ScCu on 4H-SiC(000$\bar{1}$) by ML-r2SCAN with HSE06 band edges (remark: this method failed a lab check) -> Φ$_{Bp}$ 1.71 eV
Pd3B on InAlAs2(001) by ML-r2SCAN with HSE06 band edges (remark: this method failed a lab check) -> Φ$_{Bp}$ 0.71 eV
TaGe2 on β-Ga2O3(100) by ML-r2SCAN with HSE06 band edges (remark: this method failed a lab check) -> Φ$_{Bp}$ 3.66 eV
HfNi$_{2}$Si$_{2}$ on InP(001) by ML-r2SCAN with HSE06 band edges (remark: this method failed a lab check) -> Φ$_{Bp}$ 0.95 eV
TiPt$_{8}$ on Si(110) by ML-r2SCAN with HSE06 band edges (remark: this method failed a lab check) -> Φ$_{Bp}$ 0.46 eV
Ca$_{3}$Au on AlGaAs$_{2}$(001) by ML-r2SCAN with HSE06 band edges (remark: this method failed a lab check) -> Φ$_{Bp}$ 1.25 eV
CrB on CdTe(110) by ML-r2SCAN with HSE06 band edges (remark: this method failed a lab check) -> Φ$_{Bp}$ 1.27 eV
VRh on β-Ga$_{2}$O$_{3}$($\bar{2}$01) by ML-r2SCAN with HSE06 band edges (remark: this method failed a lab check) -> Φ$_{Bp}$ 4.26 eV
Ta on 3C-SiC(110) by ML-r2SCAN with HSE06 band edges (remark: this method failed a lab check) -> Φ$_{Bp}$ 1.89 eV
NbGe$_{2}$ on α-Ga$_{2}$O$_{3}$(0001) by ML-r2SCAN with HSE06 band edges (remark: this method failed a lab check) -> Φ$_{Bp}$ 3.65 eV
ScGa$_{2}$ on CdSe(000$\bar{1}$) by ML-r2SCAN with HSE06 band edges (remark: this method failed a lab check) -> Φ$_{Bp}$ 1.50 eV
NbAu2 on c-BN(110) by ML-r2SCAN with HSE06 band edges (remark: this method failed a lab check) -> Φ$_{Bp}$ 3.06 eV